Li on Ta's site in Gd2TaO5 (Pnma) was studied in ML-DD-RSH-CAM (remark: further charges may be stable), where its E(0/-) - E_VBM equals 0.64 eV.
Within ML-r2SCAN with HSE06 band edges, Sn at the Sb position (SnSb) in Li3 O6 Sb1 Zn2 (C2/m, no. 12) (remark: further charges may be stable) is found to have an E(0/-) - E_VBM of 1.10 eV.
Ni at the In position (NiIn) in In1 N1 O1 Zn1 (Pca21, no. 29) was studied in ML-HSE06 (remark: further charges may be stable), where its E(0/-) - E_VBM equals 0.99 eV.
Mn at the Tb position (MnTb) in zircon-type terbium phosphate was studied in ML-HSE06 (remark: further charges may be stable; 4f levels left out), where its E(0/-) - E_VBM equals 1.17 eV.
Hf at the Cd position (HfCd) in Cd4 Se3 Te1 (R3m, no. 160) was studied in ML-r2SCAN+rVV10 with HSE06 band edges (remark: further charges may be stable), where its E(0/-) - E_VBM equals 1.42 eV.
K at the Ba position (KBa) in Ba7 Cr1 Nb16 O48 (Pm, no. 6) was studied in ML-HSE06 (remark: further charges may be stable), where its E(0/-) - E_VBM equals 0.61 eV.
Within ML-HSE06, N on O's site in Ca2Ti4O9F2 (C2/m) (remark: further charges may be stable) is found to have an E(0/-) - E_VBM of 1.97 eV.
Li at the Cd position (LiCd) in Cd2 Ge1 P4 Sn1 (I-4, no. 82) was studied in ML-r2SCAN with HSE06 band edges (remark: further charges may be stable), where its E(0/-) - E_VBM equals 0.01 eV.
Within ML-r2SCAN with HSE06 band edges, Li at the Mn position (LiMn) in Ga1 Mn1 Si1 (I4mm, no. 107) (remark: further charges may be stable) is found to have an E(0/-) - E_VBM of 0.15 eV.
N at the Te position (NTe) in Ag1 Al1 Se1 Te1 (I212121, no. 24) was studied in ML-HSE06 (remark: further charges may be stable), where its E(0/-) - E_VBM equals 0.06 eV.
N on S's site in Ag3PS4 (Pmn21) was studied in ML-r2SCAN with HSE06 band edges (remark: further charges may be stable), where its E(0/-) - E_VBM equals 0.39 eV.
Within ML-r2SCAN with HSE06 band edges, W at the Ta position (WTa) in P3 Ta1 Zn2 (Cmc21, no. 36) (remark: further charges may be stable) is found to have an E(0/-) - E_VBM of 1.27 eV.